Read every value below as a machine-learned estimate of what the stated method would give, not as a calculation or measurement. Some random noise has been added.

Entry for N on a host lattice site located at the Si(110)/Mo3Ge (A15) boundary (remark: an idealized interface): ML-DFT (r2SCAN) dopant segregation energy (best interface site relative to the semiconductor interior, negative if the interface is preferred) = about -1.7 eV.
Checked the ML-hybrid DFT (HSE06) pair binding energy (neutral defects, isolated defects minus complex) for the B interstitial neighboring an In atom occupying a Ge lattice site in zinc blende Si0.5Ge0.5 (long-range-ordered alloy) and got 2.0 eV.
Entry for a single P atom replacing Ge at an interface site in the LaSi (FeB type)/Ge(110) stack (remark: an idealized interface): ML-DFT (r2SCAN) segregation energy (minimum dopant energy over interface sites minus its energy within the semiconductor) = -1.28 eV.
The ML-hybrid DFT (HSE06) number for the capture energy (drop in energy on adding one neutral interstitial to the neutral cluster) of the Al_i defect held at the dopant-decorated vacancy P2V in diamond-cubic germanium (No. 227) is 5.43 eV.
ML-r2SCAN+rVV10 puts the relaxed separation energy per unit area for the interface between In(101) and Ta-terminated Ta2N(0001) containing Al at 9.1 atoms per nm² (remark: this method has passed no lab check, and failed one on pairs that react) at 1.9 J/m^2.
For interstitial Fe next to interstitial S in 4H-SiC (P63mc), the ML-hybrid DFT (HSE06) binding energy (positive if they attract) (between neutral defects) is about 3.0 eV.
The ML-hybrid DFT (HSE06) value of the binding energy (positive if they attract) (between neutral defects) for interstitial C next to interstitial Ni in 2H-MoS2 (P63/mmc) is 0.47 eV.
This section concerns the Pt(111)/tetragonal zirconia-type ZrO2(001) boundary decorated with C at 3.9 atoms per nm² (remark: not checked against measurements), whose separation energy per unit area (after relaxation, impurity kept on the side that minimizes the energy) in ML-DFT (r2SCAN) is 0.6 J/m^2.
